Ca2In11Ag2Ge3 in No. 115
functional: ML-r2SCAN
√⟨v_F²⟩: 6.60 ×10⁵ m/s

Mg2HfRh2Ag in No. 123
functional: ML-r2SCAN
elastic tensor component C12: 79 GPa